These calculated values have been blurred a little, so none is exact

- rutile TiO2, Ga atom occupying a Ti site paired with Ga replacing a Ti atom: approximate HSE06 (remark: sensitive to the host's soft mode; Ga_Ti–Ga_Ti can rearrange into a lower defect) E_B (neutral) 0.42 eV
- monoclinic ZrO2, C on O's site next to Mg on Zr's site: approximate HSE06 0/-2 ionization level above the VBM 4.16 eV
- α-Al2O3, C_O-Cl_O complex: approximate HSE06 binding energy (positive if they attract) (C_O(-1) + Cl_O(+1) → C_O–Cl_O(0)) 0.96 eV
- wurtzite AlN, Ge on Al's site next to Ge on Al's site: approximate HSE06 (remark: the host may rearrange around Ge_Al–Ge_Al(-2)) 0/-2 level relative to the VBM 5.63 eV
- wurtzite ZnO, Cd_Zn–V_Zn pair in the -2 charge state: approximate HSE06 energy barrier for diffusion (excluding formation) (in all three dimensions) 1.02 eV
- crystalline InGaZnO4, with Ga and Zn ordered in rows, N-on-O substitution and W occupying one In site on neighbouring sites: approximate HSE06 (remark: N_O–W_In(+5) is lower with its parts further apart; the host may rearrange around N_O–W_In(+5); N_O–W_In(+5) may not be converged) +5/+2 level below the conduction band minimum 2.05 eV
- α-quartz SiO2, nearest-neighbour pair of interstitial O and C substituting for Si: approximate HSE06 (remark: C_Si–O_i(-2) is lower with its parts further apart) binding energy (positive if they attract) (C_Si(0) + O_i(-2) → C_Si–O_i(-2)) -0.17 eV
- monoclinic HfO2, substitutional C on the O sublattice paired with Sn replacing a Hf atom: approximate HSE06 stabilization energy of the pair in C_O(+4) + Sn_Hf(0) → C_O–Sn_Hf(+4) 1 eV
- zinc-blende GaP, vacancy left by a missing P atom next to N occupying one P site: approximate HSE06 (remark: N_P–v_P can rearrange into a lower defect) E(+3/+1) − E_VBM 0.85 eV
- Si-I, first-neighbour pair formed by Te on the Si sublattice and the Pt_Si substitutional defect: approximate HSE06 equilibrium binding energy at mid-gap 0.9 eV
- HfZrO4 (Pc), substitutional C on the O site adjacent to a vacancy on the O sublattice, an ordered alloy: approximate HSE06 (remark: the host may rearrange around C_O–v_O(+8); C_O–v_O(+8) may not be converged; the host may rearrange around C_O(+6); C_O(+6) may not be converged) binding energy of the complex formed via C_O(+6) + v_O(+2) → C_O–v_O(+8) 0.01 eV
- zinc-blende InP, substitutional P on the In site in the first coordination shell of the Be-on-In substitution: approximate HSE06 transition level above valence band (0/-1) 0.45 eV
- CaF2 (Fm-3m), empty Ca lattice site with the F monovacancy as its nearest neighbour: approximate HSE06 binding energy (Fermi level at the conduction band's bottom) -1 eV
- alpha-SnO, H_i interstitial beside K in place of one Sn atom: approximate HSE06 neutral-state association energy 1.34 eV
- wurtzite GaN (P63mc), nearest-neighbour configuration of one C atom in place of a host N atom and C at a site normally held by N: approximate HSE06 (remark: C_N–C_N(+4) may not be converged; the host may rearrange around C_N–C_N(+4); the host may rearrange around C_N(+3)) binding energy (attraction positive) for C_N(+1) + C_N(+3) → C_N–C_N(+4) 2.99 eV
- 4H-SiC, single P atom replacing Si with a single P atom replacing Si as its nearest neighbour: approximate HSE06 location of ε(+2/+1) above the valence band edge 2.68 eV
- β-Si3N4, carbon atom occupying a silicon site next to a P_Si substitution: approximate HSE06 transition level above valence band (+1/0) 2.64 eV
- germanium, Ga_Ge substitutional defect as a nearest neighbour of a single As atom replacing Ge: approximate HSE06 binding energy for E_F pinned at mid-gap 0.25 eV
- bixbyite Y2O3, substitutional germanium on the yttrium sublattice paired with silicon substituting for yttrium: approximate HSE06 (remark: the host may rearrange around Ge_Y–Si_Y(+4)) equilibrium binding energy at the host's own trapped hole's level 0.35 eV
- zinc-blende ZnTe, In_Zn-V_Zn pair with charge -1: approximate r2SCAN migration barrier (in all three dimensions) 1.15 eV
- GaSb (F-43m), Hf_Ga bound to a nearest-neighbour Ga vacancy carrying total charge -2, zinc-blende: approximate r2SCAN (remark: At the lowest form or the saddle a carrier is only weakly bound, and spreads over much of the supercell) diffusion barrier (in all three dimensions) 1.5 eV
- zinc-blende GaAs, Se_As-Si_As pair: approximate HSE06 neutral-state association energy 1.61 eV
- quartz-type GeO2, N substituting for O: approximate HSE06 distance of the 0/-1 level below the conduction band 1.67 eV
- fcc Rh, Pd_Rh-V_Rh pair: approximate r2SCAN migration barrier (in all three dimensions) 1.61 eV
- rutile SnO2, Sb on Sn's site next to a vacancy of Sn: approximate HSE06 (remark: Sb_Sn–v_Sn(+1) can rearrange into a lower defect; the host may rearrange around Sb_Sn–v_Sn(+1); Sb_Sn–v_Sn can rearrange into a lower defect; v_Sn(0) can rearrange into a lower defect; the host may rearrange around v_Sn(0); v_Sn can rearrange into a lower defect) energy gain upon Sb_Sn(+1) + v_Sn(0) → Sb_Sn–v_Sn(+1) 0.59 eV
- Sc2O3 (Ia-3), In on Sc moving with a neighbouring V_Sc [-3], bixbyite: approximate r2SCAN energy barrier for diffusion (excluding formation) (in all three dimensions) 2.14 eV
- C (Fd-3m), O occupying one C site with substitutional N on the C site as its nearest neighbour: approximate HSE06 transition level above valence band (+1/0) 2.39 eV
- zinc-blende CdTe, 1NN complex of the Na-on-Cd substitution with the Cl-on-Te substitution: approximate HSE06 association energy for Cl_Te(+1) + Na_Cd(-1) → Cl_Te–Na_Cd(0) 1.1 eV
- zinc-blende BAs, Be on the B sublattice adjacent to substitutional C on the As site: approximate HSE06 (remark: Be_B–C_As(0) may not be converged) E_B (neutral) 0.18 eV
- BN (F-43m), boron vacancy next to a missing nitrogen atom: approximate HSE06 (remark: v_N can rearrange into a lower defect) defect-pair binding energy for v_B(-1) + v_N(+1) → v_B–v_N(0) 3.22 eV
- TiC, Ti-site Ag with an adjacent Ti vacancy, rock-salt: approximate r2SCAN (remark: The search reached its limit of time before it had tried every likely hop, so a lower path is likelier than usual; The C atoms round a vacancy of Ti can bond to each other in many ways, of which a search meets only some) migration barrier (in all three dimensions) 5.89 eV
- Si2N2O (Cmc21), migration of interstitial Ga, orthorhombic, charge +1: approximate r2SCAN energy barrier for diffusion (excluding formation) (along [0 0 1]) 0.57 eV